| Compound | Space group | Functional | Debye temperature [K] |
|---|---|---|---|
| Tb2Ni(SO4)2(SeO3)2 | P-1, no. 2 | ML-r2SCAN+U | 367 |